# Machine-learning estimates for real and hypothetical materials (not calculations)

When Nb3AsP6O24 (R3) is calculated with ML-DFT-r2SCAN, the vibrational Helmholtz free energy at 298 K is 66 meV/atom. When rhombohedral Ir4AcSe10 (#160) is calculated with ML-r²SCAN+rVV10, the vibrational Helmholtz free energy at 298 K is -27 meV/atom. We ran ML-DFT-r2SCAN on AgIrRhS4 (Imma) and found that its vibrational Helmholtz free energy at 298 K is 0 meV/atom. When Mo4CoBi2 (I4/mcm) is calculated with ML-DFT-r2SCAN, the vibrational Helmholtz free energy at 298 K is -31 meV/atom. When Er2C2O7 (C2) is calculated with ML-DFT-r2SCAN, the vibrational Helmholtz free energy at 298 K is 75 meV/atom. When tetragonal RuSbO4 (#109) is calculated with ML-DFT-r2SCAN, the vibrational Helmholtz free energy at 298 K is 54 meV/atom. When monoclinic Fe2SmCaLi3Sr2O9 (#6) is calculated with ML-r²SCAN+U, the vibrational Helmholtz free energy at 298 K is 33 meV/atom. We ran ML-DFT-r2SCAN on Y3AuSe6 (P-1) and found that its vibrational Helmholtz free energy at 298 K is -41 meV/atom. We ran ML-DFT-r2SCAN on cubic vanadium mononitride (#221) and found that its vibrational Helmholtz free energy at 298 K is 44 meV/atom. When rhombohedral Sc6SeO12 (#148) is calculated with ML-DFT-r2SCAN, the vibrational Helmholtz free energy at 298 K is 54 meV/atom. When tetragonal Mn2LaSi2 (#127) is calculated with ML-DFT-r2SCAN, the vibrational Helmholtz free energy at 298 K is -9 meV/atom. When tetragonal Fe2BeF6 (#136) is calculated with ML-r²SCAN+U, the vibrational Helmholtz free energy at 298 K is 31 meV/atom. We ran ML-DFT-r2SCAN on monoclinic Ta3HfC4 (#8) and found that its vibrational Helmholtz free energy at 298 K is 40 meV/atom. When monoclinic Sc2MnSe4 (#12) is calculated with ML-r²SCAN+rVV10, the vibrational Helmholtz free energy at 298 K is -26 meV/atom. When hexagonal MoVSe2S2 (#187) is calculated with ML-r²SCAN+rVV10, the vibrational Helmholtz free energy at 298 K is 8 meV/atom. We ran ML-r²SCAN+rVV10 on trigonal ordered Cd0.2Zn0.8Te (#156) and found that its vibrational Helmholtz free energy at 298 K is -52 meV/atom. When monoclinic FeYKCl6 (#5) is calculated with ML-r²SCAN+U+rVV10, the vibrational Helmholtz free energy at 298 K is -34 meV/atom. When orthorhombic In2NiGa (#63) is calculated with ML-DFT-r2SCAN, the vibrational Helmholtz free energy at 298 K is -43 meV/atom. We ran ML-DFT-r2SCAN on TlGaS4 (Pnnm) and found that its vibrational Helmholtz free energy at 298 K is -28 meV/atom. When MgCdSn2(SO4)6 (R3) is calculated with ML-DFT-r2SCAN, the vibrational Helmholtz free energy at 298 K is 70 meV/atom. We ran ML-r²SCAN+rVV10 on monoclinic C10H8RuO6 (#15) and found that its vibrational Helmholtz free energy at 298 K is 172 meV/atom. We ran ML-DFT-r2SCAN on monoclinic ThLa3O5N (#14) and found that its vibrational Helmholtz free energy at 298 K is 8 meV/atom. When orthorhombic MoNbC (#43) is calculated with ML-DFT-r2SCAN, the vibrational Helmholtz free energy at 298 K is 32 meV/atom. When tetragonal InZn2AgS4 (#121) is calculated with ML-DFT-r2SCAN, the vibrational Helmholtz free energy at 298 K is -19 meV/atom. When orthorhombic DyBaO2I (#63) is calculated with ML-DFT-r2SCAN, the vibrational Helmholtz free energy at 298 K is -17 meV/atom. We ran ML-DFT-r2SCAN on rhombohedral Al2Li3Sb2 (#166) and found that its vibrational Helmholtz free energy at 298 K is -11 meV/atom. When tetragonal ZnC2F6 (#136) is calculated with ML-r²SCAN+U, the vibrational Helmholtz free energy at 298 K is 49 meV/atom. We ran ML-r²SCAN+rVV10 on monoclinic MgBiSe2I (#12) and found that its vibrational Helmholtz free energy at 298 K is -52 meV/atom. We ran ML-DFT-r2SCAN on Y2ScSi3 (P6/mmm) and found that its vibrational Helmholtz free energy at 298 K is 1 meV/atom. When K2FeP2S6 (P21/c) is calculated with ML-r²SCAN+rVV10, the vibrational Helmholtz free energy at 298 K is -6 meV/atom. We ran ML-DFT-r2SCAN on AgCu2AsS4 (I-42m) and found that its vibrational Helmholtz free energy at 298 K is -22 meV/atom. We ran ML-r²SCAN+rVV10 on GaSe2 (R3m) and found that its vibrational Helmholtz free energy at 298 K is -37 meV/atom.